Approximate values from a learned model for materials that may not exist (not calculations)

LiTlMnInS4 [I-4], neutral Mn vacancy, Mn-rich by ML-DFT-r2SCAN -> formation energy 3.6 eV